{"compound": "Nb3TeBr7", "space_group": "P3m1", "method": "ML-r2SCAN+rVV10 shifted to the HSE06 gap", "zero-frequency electronic birefringence Δn(0)": 0.28}
{"compound": "Bi(OH)2F", "space_group": "P21/m, no. 11", "method": "ML-r2SCAN shifted to the HSE06 gap", "zero-frequency electronic birefringence Δn(0)": 0.067}